Surrogate-model predictions

Crystal & Theory & Remark & Work of separation W_sep [J/m2] \\
\hline
W(110)/BaF2(110) interface & ML-estimated r²SCAN+rVV10 & this method failed a lab check: a work of adhesion's change between two substrates & 0.61 \\
I4/mmm Pt2Si(100) on I4/mmm TiAl3(101) & ML-estimated r²SCAN+rVV10 & - & 3.6 \\
TaSe3(10-1) grown on Nb4AlC3(0001) & ML-estimated r²SCAN+rVV10 & - & 2.18 \\
BeSe(100) grown on GeAsSe(001) & ML-estimated r²SCAN+rVV10 & - & 0.41 \\
PtSe2(0001) grown on cubic C(110) & ML-estimated r²SCAN+rVV10 & this method failed a lab check: work of separation & 0.63 \\
Nb(100) grown on Nb5Si3(100) & ML-estimated r²SCAN+rVV10 & - & 4.36 \\
R-3m PtCoO2(01-12) on Pm-3m RuAl(100) & ML-estimated r²SCAN+rVV10 & - & 3.27 \\
CdSnP2(110) grown on Li2S(110) & ML-estimated r²SCAN+rVV10 & - & 1.08 \\
YbIn(110) grown on Ta6S(10-1) & ML-estimated r²SCAN+rVV10 & - & 2.48 \\
Pm-3n Nb3Te(111) on Cmcm BaPdS2(110) & ML-estimated r²SCAN+rVV10 & this method failed a lab check: work of separation & 2.21 \\
HfH2(101) grown on tetragonal YSi2(001) & ML-estimated r²SCAN+rVV10 & - & 2.28 \\
NdMg2(100) grown on PtSn(10-11) & ML-estimated r²SCAN+rVV10 & - & 3.09 \\